# Neural-network predictions for materials that may not exist (not calculations)

When a chlorine-for-oxygen substitution (Cl_O) in Sr2Ti3O8 [C2/m] is calculated with ML-r²SCAN with HSE06 band edges (remark: further charges may be stable), the transition level above valence band (+1/0) is 3.73 eV.
When Ag4TlF7 [P1] is calculated with ML-DFT (r2SCAN), the hole mass is 9.1 m_e.